Surrogate-model predictions

Crystal	Symmetry	System	Method	Remark	Result
4H-SiC	P63mc	complex of interstitial O and a single Sc atom replacing Si at nearest-neighbour separation	ML-estimated HSE06	shallow levels aren't counted	0/-1 level, VBM-referenced 1.07 eV
wurtzite GaN	P63mc	nearest-neighbour configuration of the V_N defect and Cl at a site normally held by N	ML-estimated HSE06	shallow levels aren't counted	transition level for +1/0 relative to the VBM 3.13 eV
β-Si3N4	-	nearest-neighbor pair of a Sr atom occupying a Si site and a Be_Si substitution	ML-HSE06	shallow levels aren't counted	transition level for 0/-1 relative to the VBM 1.26 eV
hexagonal La2O3	P-3m1	Mn_La substitutional defect and a single Si atom replacing La on neighbouring sites	ML-HSE06	shallow levels aren't counted	location of ε(+2/+1) above the valence band edge 1.61 eV